Estimates, from a fitted model

Table. ML-estimated compression modulus [GPa].
Zr4O3 | 190
HfMg2 (#194) | 63
EuMnSi3 | 90
TiRhIn | 140
Se3Sn | 27
Ca0.05H2Cd0.95O2 | 44
Ba2.97Mg0.03MoNbO8.5 | 72
InN0.25C0.75 | 110
Al2Mo2C | 170
Nb2Tl20.1Cd0.1 | 38
BaFeSi2 (#164) | 64
La2BAl | 55
Tm0.75Er0.25 (#11) | 45
Ru4Te12Y | 80
Pt0.08Au0.92 | 180
Si0.1Sn0.9 (#227) | 49
ReRuNiMn | 240
V0.98Ba0.02N | 270
Co5Ge3 | 180
Fe6Bi4Se2O19 | 90
SWO2 | 57
Y0.8Sb0.25Te | 51
NiF | 100
SGeO4 | 21
K2Sr(CO3)2 | 41
NdTiO3Cl | 100
SrReH9 | 26
Cs2Zn3CdGa2Se8 | 31
Ge0.28Sn0.72Te | 34
Co7C3 | 240
Zn2CuSe4 | 55
NaGe2Ni2 | 66